Values estimated by a neural network for materials that may not exist (not calculations):

1. Ga3YN4 in Cm, No. 8, Se at the N position: ML-r2SCAN with HSE06 band edges (remark: further charges may be stable) E_CBM - E(0/+) 0.04 eV
2. InBiSe3 in R3m, No. 160, H at an interstitial site: ML-HSE06 (remark: further charges may be stable) E_CBM - E(0/+) 0.00 eV
3. Si in Fd-3m, No. 227, H at an interstitial site: ML-r2SCAN with HSE06 band edges (remark: further charges may be stable) E_CBM - E(0/+) 0.37 eV
4. Ga3KF10 in Fm-3m, No. 225, native Ga interstitial: ML-HSE06 (remark: further charges may be stable) E_CBM - E(0/+) 1.12 eV
5. Cu2HgGeAs2Se7 in P-4m2, Mg on Cu's site: ML-r2SCAN with HSE06 band edges (remark: further charges may be stable) E_CBM - E(0/+) 0.03 eV
6. Pt3Ta2S8 in Pbam, No. 55, Eu at the Pt position: ML-r2SCAN with HSE06 band edges (remark: further charges may be stable) E_CBM - E(0/+) 0.60 eV
7. SnZnO3 in R-3, No. 148, Al at the Sn position: ML-r2SCAN with HSE06 band edges (remark: further charges may be stable) E_CBM - E(0/+) 2.67 eV
8. Bi4Au3La3 in I-43d, No. 220, Sn at the Bi position: ML-HSE06 (remark: further charges may be stable) E_CBM - E(0/+) 0.65 eV